Surrogate-model predictions

hexagonal La2O3, La-vacancy-assisted migration of La-site Cd, charge state -4 | ML-DFT (r2SCAN) | migration barrier 1.46 eV
sapphire (Al2O3), C–Mn complex (CAl–MnAl) | ML-hybrid DFT (HSE06) | binding energy of the complex (positive means attraction) for C_Al^-3 + Mn_Al^-2 → (C_Al-Mn_Al)^-5 0.85 eV
B4 ZnO, Sr–Ti complex (SrZn–TiZn) | estimated hybrid DFT (HSE06) | binding energy of the complex (positive means attraction) for Sr_Zn^0 + Ti_Zn^+2 → (Sr_Zn-Ti_Zn)^+2 0.17 eV
zinc-blende GaP, P-vacancy-assisted migration of P-site O, charge state -2 | ML-predicted DFT (r2SCAN) | migration barrier 2.8 eV
zinc-blende ZnTe, interstitial Hf (Hf_i) diffusion, charge state +2 | surrogate DFT (r2SCAN) | migration barrier 1.5 eV
2H-WS2, As–Nb complex (AsW–NbW) | ML-hybrid DFT (HSE06) | binding energy of the complex (positive means attraction) for As_W^-1 + Nb_W^-1 → (As_W-Nb_W)^-2 -0.53 eV
fluorite-type CaF2, interstitial Zr (Zr_i) diffusion, charge state +2 | surrogate DFT (r2SCAN) | migration barrier 2.37 eV
cuprite Cu2O, As–Li complex (As_Cu–Li_i) | ML-estimated hybrid DFT (HSE06) | binding energy of the complex (positive means attraction) for EF = Ev + Eg/2 0.22 eV
diamond-cubic Ge (space group Fd-3m), P on Ge's site next to interstitial Na | ML-estimated hybrid DFT (HSE06) | binding energy of the complex (positive means attraction) for P_Ge^+1 + Na_i^+1 → (P_Ge-Na_i)^+2 -0.36 eV
rutile TiO2 (space group P42/mnm), F–K complex (F_O–K_i) | ML-predicted hybrid DFT (HSE06) (remark: shallow levels aren't counted) | (+2/+1) level relative to the valence band maximum 3.13 eV
wurtzite AlN (space group P63mc), Br on N's site next to interstitial Cr | ML-predicted hybrid DFT (HSE06) | binding energy of the complex (positive means attraction) for neutral pair from neutral constituents 0.73 eV
monoclinic HfO2 (space group P21/c), W–W complex (WHf–WHf) | ML-hybrid DFT (HSE06) | binding energy of the complex (positive means attraction) for neutral pair from neutral constituents 0.17 eV
Si-I, Pd–Li complex (Pd_Si–Li_i) | ML-predicted hybrid DFT (HSE06) (remark: shallow levels aren't counted) | (+1/0) level's depth below the conduction band minimum 0.65 eV
zinc-blende CdTe, As–K complex (AsTe–KCd) | estimated hybrid DFT (HSE06) | binding energy of the complex (positive means attraction) for As_Te^0 + K_Cd^-1 → (As_Te-K_Cd)^-1 0.41 eV
C (space group Fd-3m), S on C's site next to Ti on C's site | surrogate hybrid DFT (HSE06) (remark: shallow levels aren't counted) | (+1/0) level relative to the valence band maximum 3.47 eV
cubic ZnS, Hf–W complex (HfZn–WZn) | surrogate hybrid DFT (HSE06) | binding energy of the complex (positive means attraction) for neutral pair from neutral constituents 0.86 eV
rhombohedral perovskite LaAlO3, C–Ca complex (CLa–CaAl) | surrogate hybrid DFT (HSE06) (remark: shallow levels aren't counted) | (-4/-5) level relative to the valence band maximum 5.09 eV
zircon-type ZrSiO4, interstitial Sb (Sb_i) diffusion, charge state -1 | estimated DFT (r2SCAN) | migration barrier 0.48 eV
m-ZrO2, Mg–Zn complex (MgZr–ZnZr) | estimated hybrid DFT (HSE06) | binding energy of the complex (positive means attraction) for Mg_Zr^-2 + Zn_Zr^-2 → (Mg_Zr-Zn_Zr)^-4 -0.53 eV
ordered crystalline InGaZnO4, interstitial vanadium diffusion, charge state +2 | surrogate hybrid DFT (HSE06) | migration barrier 1.11 eV
zinc-blende SiC, As–B complex (AsSi–BSi) | estimated hybrid DFT (HSE06) | binding energy of the complex (positive means attraction) for As_Si^+1 + B_Si^-1 → (As_Si-B_Si)^0 0.53 eV
hexagonal GaN, Se–Y complex (SeN–YGa) | ML-estimated hybrid DFT (HSE06) | binding energy of the complex (positive means attraction) for Se_N^+1 + Y_Ga^0 → (Se_N-Y_Ga)^+1 -0.18 eV
zinc-blende Si0.5Ge0.5, As–O complex (As_Ge–O_i), ordered alloy | surrogate hybrid DFT (HSE06) | binding energy of the complex (positive means attraction) for As_Ge^+1 + O_i^0 + 2 e⁻ → (As_Ge-O_i)^-1 0.16 eV
α-quartz SiO2 (space group P3221), Y on Si's site next to Y on Si's site | ML-hybrid DFT (HSE06) | binding energy of the complex (positive means attraction) for neutral pair from neutral constituents 1.27 eV